# ML estimates for possibly hypothetical materials

| crystal | symmetry | case | method | remark | result |
|---|---|---|---|---|---|
| Pt | - | dilute-limit Ga incorporation | ML-r2SCAN | - | E_sol relative to the pure solute element -1.84 eV |
| tetragonal TaFeC₂ | No. 123 | - | ML-HSE06 | - | predicted band gap 0.00 eV |
| tetragonal LaIn₂PdPt | No. 129 | - | ML-r2SCAN | - | bulk modulus B 100 GPa |
| Zn₀.₆₂₅Cd₀.₃₇₅S₀.₅Se₀.₅/AlGaAs (Al fraction 0.8125) heterostructure on a (001) GaAs substrate | - | - | ML-HSE06 + spin-orbit coupling | this method failed a lab check | conduction band discontinuity ΔEc (positive if higher in the second layer) 0.55 eV |